{"compound": "Sc6Pd2Zn", "space_group": "Immm, No. 71", "method": "ML-r²SCAN", "energy of formation [eV per atom]": -0.5}
{"compound": "Sc4Mo4N3", "space_group": "P4/mmm, No. 123", "method": "ML-r²SCAN", "energy of formation [eV per atom]": -1.1}